In place of calculations or measurements, all entries below give a machine-learned model's estimate of what the named method would yield. Some random noise has been added.

The ML-estimated HSE06 number for the pair binding energy (energy of the isolated neutral defects minus that of the neutral pair) of SiGe, ordered as zinc blende (the real alloy is random) containing an extra C atom between lattice sites and the Sr_Si substitutional defect as nearest neighbours is 1.4 eV.
If ML-estimated HSE06 is used for substitutional Sb on the Si site and the Mn-on-Ge substitution in adjacent positions in the SiGe, ordered as zinc blende (the real alloy is random) lattice (remark: all defects neutral), the resulting pairwise binding energy is 1.8 eV.
Result for Ga at a site normally held by Ge directly beside the W_Ge substitutional defect in SiGe, ordered as zinc blende (the real alloy is random), ML-estimated HSE06 level, binding energy (cost of moving the two defects far apart, all species neutral): 0.3 eV.
At the ML-estimated HSE06 level, the pairing energy (isolated neutral defects minus neutral pair, positive if bound) for Be on a host lattice site paired with the Ta_Si substitutional defect at nearest-neighbour distance in Si is about 1.90 eV.
ML-estimated HSE06 neutral-pair binding energy (positive when the pair is more stable than its separate neutral parts) for an extra Ag atom between lattice sites adjacent to Ga substituting for Ge in germanium: 1.05 eV.
What does ML-estimated HSE06 give for the defect-pair binding energy of SiGe containing Pd on the Si sublattice and La at a site normally held by Si as nearest neighbours (remark: all defects neutral)? about 1.4 eV.
As for an interstitial Ti atom added to a vacancy whose nearest neighbours include one Mg in Si (Fd-3m), the attachment energy (one extra neutral interstitial joining a neutral cluster, positive if bound) with ML-estimated HSE06 comes out at 2.3 eV.
Our ML-estimated HSE06 estimate of the total vacancy-dopant binding energy for a cluster of one Mg and one As substituted next to a vacancy in Ge (Fd-3m) (remark: all defects neutral) is about 3.7 eV.
ML-estimated HSE06 predicts the pair binding strength (energy by which the neutral pair lies below its separate neutral constituents) for Sb on the Ge sublattice as a nearest neighbour of the Mg-on-Ge substitution in SiGe, ordered as zinc blende (the real alloy is random) to be 1.4 eV.
ML-estimated HSE06 overall cluster binding energy (all species neutral, positive when more stable than the fully separated parts) for the dopant-decorated vacancy NIn2V in Si (Fd-3m): 5.87 eV.
Property: defect-pair binding energy (all species neutral, positive for attraction); system: the Ca-on-Ge substitution paired with Fe substituting for Si at nearest-neighbour distance in SiGe, ordered as zinc blende (the real alloy is random); ML-estimated HSE06 value: about 1.7 eV.
What does ML-estimated HSE06 give for the overall cluster binding energy (all species neutral, positive when more stable than the fully separated parts) of the vacancy-centred C3PV cluster in Si? 3.5 eV.
In the ML-estimated HSE06 description of substitutional W on the Ge site and a single Cr interstitial on neighbouring sites in germanium, the binding energy (energy released when two neutral defects form a neutral pair) is about 2.1 eV.
Next is the SV complex in silicon after capturing a single B interstitial, where ML-estimated HSE06 puts the trap binding energy (last interstitial only, all species neutral, positive if trapped) at 5.6 eV.
What does ML-estimated HSE06 give for the binding energy (cost of moving the two defects far apart, all species neutral) of the O_Ge substitutional defect in the first coordination shell of an interstitial Al atom in SiGe? 3.64 eV.
